Surrogate-model predictions

crystal & functional & remark & interfacial work of separation [J m⁻²] \\
\hline
orthorhombic Cu2GeTe3(101)/monoclinic Ga2S3(010) & surrogate r2SCAN+rVV10 & this method failed a lab check: work of separation & 0.51 \\
CrB-type TaB(010)/tetragonal InGaSb2(001) [zincblende (100)] & surrogate r2SCAN+rVV10 & this method failed a lab check: work of separation & 3.13 \\
L12 HfIr3(111)/hexagonal ScB2(0001) & surrogate r2SCAN+rVV10 & - & 5.88 \\
hexagonal TaB2(10-11)/1T-PdTe2(0001) & surrogate r2SCAN+rVV10 & - & 1.1 \\
P63/mmc C(0001) on Cmcm SrSn(010) & surrogate r2SCAN+rVV10 & - & 0.53 \\
hcp Er(10-11)/orthorhombic LaRh(001) & surrogate r2SCAN+rVV10 & - & 2.24 \\
Al3Sc(111) on LiAlO2(100) (γ-LiAlO2 structure) & surrogate r2SCAN+rVV10 & this method failed a lab check: a work of adhesion's change between two substrates & 0.78 \\
orthorhombic Nb2B3(010)/orthorhombic Mg2SiO4(100) & surrogate r2SCAN+rVV10 & this method failed a lab check: work of separation & 1.4 \\
cubic Cu3Au(100)/cubic Fe3O4(100) & surrogate r2SCAN+rVV10 & - & 1.72 \\
hexagonal Ti(0001)/tetragonal Nb5Ge3(110) & surrogate r2SCAN+rVV10 & - & 4.47 \\
P-4m2 InGaAs2(001) [zincblende (100)] on Pm-3m CsPbCl3(100) & surrogate r2SCAN+rVV10 & - & 0.67 \\
C2/c BiO2(100) on P-4m2 InGaP2(112) [zincblende (110)] & surrogate r2SCAN+rVV10 & - & 0.68 \\
monoclinic Ta2Te3(20-1)/cubic SrF2(111) & surrogate r2SCAN+rVV10 & this method failed a lab check: work of separation & 0.22 \\
cubic ZrC(100)/rhombohedral BaSnF6(01-12) & surrogate r2SCAN+rVV10 & this method failed a lab check: work of separation & 0.93 \\
cubic KZnF3(100)/monoclinic Ba2ZnO3(001) & surrogate r2SCAN+rVV10 & - & 1.46 \\
interface between CuZn(110) and TiO2(110) (brookite type) & surrogate r2SCAN+rVV10 & this method failed a lab check: a work of adhesion's change between two substrates & 0.59 \\
body-centered tetragonal In(110)/rhombohedral NiS(02-21) & surrogate r2SCAN+rVV10 & - & 1.17 \\
interface between Pb(001) and rock salt-structured BaO(110) & surrogate r2SCAN+rVV10 & this method failed a lab check: a work of adhesion's change between two substrates & 0.76 \\
orthorhombic Rh2O3(100)/tetragonal BaO2(001) & surrogate r2SCAN+rVV10 & - & 1.76 \\
P63/mmc C(0001) on Pm-3m YPt3(110) & surrogate r2SCAN+rVV10 & - & 0.79 \\
monoclinic Pd5B2(100)/cubic LuRh2(110) & surrogate r2SCAN+rVV10 & - & 3.81 \\
Fd-3m Fe3O4(110) on Pm-3m YPt3(110) & surrogate r2SCAN+rVV10 & - & 3.09 \\
fcc Pt(111)/orthorhombic BeSiN2(100) & surrogate r2SCAN+rVV10 & this method failed a lab check: work of separation & 3.09 \\
hexagonal Sr(0001)/CsCl-type NdCd(110) & surrogate r2SCAN+rVV10 & - & 1.19 \\
orthorhombic GdAlO3(001)/tetragonal PtS(101) & surrogate r2SCAN+rVV10 & - & 0.92 \\
interface between Pd(001) and B-terminated aluminium diboride-structured HfB2(0001) & surrogate r2SCAN+rVV10 & this method has passed no lab check, and failed one on pairs that react & 4.59 \\
Fm-3m Ir(110) on I41/a BaWO4(112) & surrogate r2SCAN+rVV10 & this method failed a lab check: work of separation & 1.09 \\
interface between Pb(001) and scheelite-structured SrMoO4(001) & surrogate r2SCAN+rVV10 & this method failed a lab check: a work of adhesion's change between two substrates & 0.32 \\
orthorhombic YGe(001)/cubic FeCo(110) & surrogate r2SCAN+rVV10 & - & 2.65 \\
hexagonal Dy(0001)/tetragonal CuAl2(101) & surrogate r2SCAN+rVV10 & - & 2.73 \\
P-3m1 Co2AlSi2(01-11) on R-3m NaHoS2(0001) & surrogate r2SCAN+rVV10 & this method failed a lab check: work of separation & 0.38 \\
hexagonal Ti2AlC(0001)/Th3P4-type Th3Sb4(110) & surrogate r2SCAN+rVV10 & this method failed a lab check: work of separation & 2.63 \\